# Neural-network predictions for known or invented materials

Task: estimate the ML-r2SCAN+rVV10 result for bilayer PbS2 (remark: this method failed a lab check).
Answer: work of separation 0.324 J/m²

Task: estimate the ML-r2SCAN+rVV10 result for bilayer TaMoS4 (remark: this method failed a lab check).
Answer: work of separation 0.376 J/m²

Task: estimate the ML-r2SCAN+rVV10 result for bilayer HfTe2 (remark: this method failed a lab check).
Answer: work of separation 0.310 J/m²

Q: What does ML-r2SCAN+rVV10 give for bilayer GeAsSe3 (remark: this method failed a lab check)?
A: The work of separation is 0.298 J/m².

Q: What does ML-r2SCAN+rVV10 give for bilayer WCu2Se4 (remark: this method failed a lab check)?
A: The work of separation is 0.311 J/m².

Q: What does ML-r2SCAN+rVV10 give for bilayer SrB2Se6 (remark: this method failed a lab check)?
A: The work of separation is 0.353 J/m².

Q: What does ML-r2SCAN+rVV10 give for bilayer PbTa2Te4 (remark: this method failed a lab check)?
A: The work of separation is 0.372 J/m².

Q: What does ML-r2SCAN+rVV10 give for bilayer Sb4Te3Se3 (remark: this method failed a lab check)?
A: The work of separation is 0.310 J/m².

Q: What does ML-r2SCAN+rVV10 give for bilayer CuS2Br (remark: this method failed a lab check)?
A: The work of separation is 0.271 J/m².

Task: estimate the ML-r2SCAN+rVV10 result for bilayer VNi2Te3 (remark: this method failed a lab check).
Answer: work of separation 0.357 J/m²

Q: What does ML-r2SCAN+rVV10 give for bilayer CaGa2Se4 (remark: this method failed a lab check)?
A: The work of separation is 0.260 J/m².

Task: estimate the ML-r2SCAN+rVV10 result for bilayer PtI2 (remark: this method failed a lab check).
Answer: work of separation 0.313 J/m²

Task: estimate the ML-r2SCAN+rVV10 result for bilayer Zr2PTe2 (remark: this method failed a lab check).
Answer: work of separation 0.361 J/m²

Task: estimate the ML-r2SCAN+rVV10 result for bilayer ScOBr (remark: this method failed a lab check).
Answer: work of separation 0.213 J/m²

Q: What does ML-r2SCAN+rVV10 give for bilayer ZnAs2S4 (remark: this method failed a lab check)?
A: The work of separation is 0.337 J/m².

Task: estimate the ML-r2SCAN+rVV10 result for bilayer ThNCl (remark: this method failed a lab check).
Answer: work of separation 0.422 J/m²

Task: estimate the ML-r2SCAN+rVV10 result for bilayer CrGeSe3 (remark: this method failed a lab check).
Answer: work of separation 0.286 J/m²

Task: estimate the ML-r2SCAN+rVV10 result for bilayer CoI3 (remark: this method failed a lab check).
Answer: work of separation 0.242 J/m²

Task: estimate the ML-r2SCAN+rVV10 result for bilayer WCu2Te4 (remark: this method failed a lab check).
Answer: work of separation 0.338 J/m²

Task: estimate the ML-r2SCAN+rVV10 result for bilayer AgSiP2S6 (remark: this method failed a lab check).
Answer: work of separation 0.248 J/m²

Q: What does ML-r2SCAN+rVV10 give for bilayer CsTi2H3O3 (remark: this method failed a lab check)?
A: The work of separation is 0.372 J/m².

Task: estimate the ML-r2SCAN+rVV10 result for bilayer Cu3Se2O6Cl2 (remark: this method failed a lab check).
Answer: work of separation 0.270 J/m²

Task: estimate the ML-r2SCAN+rVV10 result for bilayer WAg2Se4 (remark: this method failed a lab check).
Answer: work of separation 0.280 J/m²

Task: estimate the ML-r2SCAN+rVV10 result for bilayer ZrNI (remark: this method failed a lab check).
Answer: work of separation 0.261 J/m²